Estimated by a model fitted to DFT

ML-estimated hybrid DFT (HSE06) run on carbon (space group Fd-3m), Cu-Al pair (Cu_i–Al_C) finished: complex binding energy for (Al_C–Cu_i) (q = +1) from Al_C (q = 0) + Cu_i (q = +1) (energy released on pairing) = 1.22 eV
surrogate hybrid DFT (HSE06) run on gallium(III) antimonide, Cr-W pair (Cr_i–W_Ga) finished: complex binding energy for n-type limit, EF = Ec (energy released on pairing) = 0.68 eV
ML-hybrid DFT (HSE06) run on gallium mononitride, O-Sc pair (O_i–Sc_Ga) finished: complex binding energy for (Sc_Ga–O_i) (q = 0) from Sc_Ga (q = 0) + O_i (q = 0) (energy released on pairing) = 0.56 eV
ML-predicted hybrid DFT (HSE06) run on elemental silicon, Li-As pair (Li_i–As_Si) finished: complex binding energy for (As_Si–Li_i) (q = 0) from As_Si (q = +1) + Li_i (q = +1) + 2 e⁻ (energy released on pairing) = 0.04 eV
ML-hybrid DFT (HSE06) run on 3C-SiC (space group F-43m), Be on Si's site next to Zn on C's site finished: complex binding energy for neutral pair from neutral constituents (energy released on pairing) = 3.12 eV
estimated hybrid DFT (HSE06) run on wurtzite ZnO (space group P63mc), La on Zn's site next to N on O's site finished: complex binding energy for (La_Zn–N_O) (q = +1) from La_Zn (q = +1) + N_O (q = 0) (energy released on pairing) = 0.16 eV
estimated hybrid DFT (HSE06) run on ordered Hf0.5Zr0.5O2 (space group Pc), Lu-K pair (Lu_Hf–K_Hf), an ordered alloy finished: complex binding energy for (K_Hf–Lu_Hf) (q = -1) from K_Hf (q = 0) + Lu_Hf (q = -1) (energy released on pairing) = 0.15 eV
surrogate hybrid DFT (HSE06) run on zinc blende Si0.5Ge0.5 (space group F-43m), Fe-P pair (Fe_i–P_Si), an ordered alloy finished: complex binding energy for (P_Si–Fe_i) (q = +2) from P_Si (q = +1) + Fe_i (q = +1) (energy released on pairing) = -0.32 eV
ML-hybrid DFT (HSE06) run on alpha-quartz silicon(IV) oxide, Sb-As pair (Sb_Si–As_Si) finished: complex binding energy for neutral pair from neutral constituents (energy released on pairing) = 2.5 eV
surrogate hybrid DFT (HSE06) run on monoclinic ZrO2 (space group P21/c), Al on Zr's site next to Re on Zr's site finished: complex binding energy for (Al_Zr–Re_Zr) (q = +2) from Al_Zr (q = -1) + Re_Zr (q = +3) (energy released on pairing) = 0.93 eV
surrogate hybrid DFT (HSE06) run on beta-Ga2O3 (space group C2/m), Zn on Ga's site next to interstitial Ni finished: complex binding energy for (Zn_Ga–Ni_i) (q = 0) from Zn_Ga (q = -1) + Ni_i (q = +1) (energy released on pairing) = 0.75 eV
ML-hybrid DFT (HSE06) run on rutile germanium(IV) oxide, Cl-Si pair (Cl_i–Si_Ge) finished: complex binding energy for n-type limit, EF = Ec (energy released on pairing) = 0.3 eV
ML-hybrid DFT (HSE06) run on θ-Al2O3 (space group C2/m), S on O's site next to Si on Al's site finished: complex binding energy for neutral pair from neutral constituents (energy released on pairing) = 0.45 eV
estimated hybrid DFT (HSE06) run on monoclinic hafnium(IV) oxide (space group P2_1/c), Ta-Mo pair (Ta_Hf–Mo_Hf) finished: complex binding energy for (Mo_Hf–Ta_Hf) (q = -3) from Mo_Hf (q = -2) + Ta_Hf (q = -1) (energy released on pairing) = 0.02 eV
ML-predicted hybrid DFT (HSE06) run on magnesium monoxide, Be-Ba pair (Be_i–Ba_Mg) finished: complex binding energy for n-type limit, EF = Ec (energy released on pairing) = 0.37 eV
ML-predicted hybrid DFT (HSE06) run on h-BN (space group P63/mmc), As on N's site next to In on B's site finished: complex binding energy for (As_N–In_B) (q = +1) from As_N (q = +1) + In_B (q = 0) (energy released on pairing) = 0.91 eV
ML-estimated hybrid DFT (HSE06) run on beta-trisilicon tetranitride (space group P6_3/m), Cr-vacancy pair (Cr_i–Va_Si) finished: complex binding energy for neutral pair from neutral constituents (energy released on pairing) = 7.86 eV
ML-predicted hybrid DFT (HSE06) run on indium monophosphide, K-As pair (K_In–As_In) finished: complex binding energy for neutral pair from neutral constituents (energy released on pairing) = 2.17 eV
ML-predicted hybrid DFT (HSE06) run on molybdenite (moly disulfide) (space group P6_3/mmc), Ti-Ta pair (Ti_Mo–Ta_Mo) finished: complex binding energy for (Ta_Mo–Ti_Mo) (q = -3) from Ta_Mo (q = -1) + Ti_Mo (q = -2) (energy released on pairing) = -1.01 eV
surrogate hybrid DFT (HSE06) run on A-lanthanum sesquioxide, vacancy-Be pair (Va_La–Be_La) finished: complex binding energy for (Be_La–Va_La) (q = -2) from Be_La (q = -1) + Va_La (q = -1) (energy released on pairing) = 0.51 eV
estimated hybrid DFT (HSE06) run on aluminium nitride, N-Mn pair (N_i–Mn_Al) finished: complex binding energy for neutral pair from neutral constituents (energy released on pairing) = 1.7 eV
ML-predicted hybrid DFT (HSE06) run on zinc-blende AlAs (space group F-43m), interstitial C next to interstitial Mn finished: complex binding energy for (C_i–Mn_i) (q = +2) from C_i (q = 0) + Mn_i (q = +2) (energy released on pairing) = 0.92 eV
estimated hybrid DFT (HSE06) run on CuAu-I ordered In0.5Ga0.5As (space group P-4m2), Ca-B pair (Ca_In–B_In), an ordered alloy finished: complex binding energy for p-type limit, EF = Ev (energy released on pairing) = 0.16 eV
surrogate hybrid DFT (HSE06) run on gallium monophosphide, Y-Si pair (Y_Ga–Si_Ga) finished: complex binding energy for n-type limit, EF = Ec (energy released on pairing) = 0.11 eV